ML-r²SCAN predicts that Y$_2$Rh$_4$IrB$_4$ (Fmmm) has a plasma frequency ω$_p$ of 3.2 eV. ML-r²SCAN predicts that Cu3Ga (P63/mmc) has a plasma frequency ω$_p$ of 8.3 eV. ML-r²SCAN predicts that Ba$_3$AlZn$_2$ (Pnma) has a plasma frequency ω$_p$ of 1.6 eV. ML-r²SCAN gives Ti2NbIr2AgGa2 (P-4m2) a plasma frequency ω$_p$ of 2.5 eV. ML-r²SCAN predicts that La2Mg2In (C2/m) has a plasma frequency ω$_p$ of 2.1 eV. ML-r²SCAN predicts that BaCaCo$_4$ (Immm) has a plasma frequency ω$_p$ of 2.8 eV. ML-r²SCAN gives Y$_3$Zr$_6$Sc$_4$Ru$_{10}$ (Pmm2) a plasma frequency ω$_p$ of 3.8 eV. ML-r2SCAN+rVV10, from the Fermi surface predicts that CuIn$_2$Te$_4$ (I-4) has a directionally averaged Drude plasma energy of 2.8 eV. ML-r2SCAN, from the Fermi surface predicts that Sc$_6$MnFe$_2$C$_8$ (Pmm2) has a directionally averaged Drude plasma energy of 2.0 eV. ML-r2SCAN+rVV10 gives Zn$_3$CuBi$_2$O$_6$ (I4/mmm) a plasma frequency ω$_p$ of 2.6 eV. ML-r²SCAN gives MnFe5Al2 (P-4m2) a plasma frequency ω$_p$ of 4.6 eV. ML-r²SCAN gives Mn$_4$Pd$_{11}$Pt$_4$Au$_8$ (P-3m1) a plasma frequency ω$_p$ of 4.4 eV. ML-r²SCAN predicts that Zn$_8$FeCo$_2$ (Pmm2) has a plasma frequency ω$_p$ of 3.2 eV. ML-r²SCAN gives VMo2 (P-3m1) a plasma frequency ω$_p$ of 6.9 eV. ML-r²SCAN gives Hf$_2$NiPt$_5$ (Pbam) a plasma frequency ω$_p$ of 2.0 eV. ML-r²SCAN predicts that Ca$_2$Mn$_4$Al$_9$Ni$_3$ (R3c) has a plasma frequency ω$_p$ of 1.9 eV.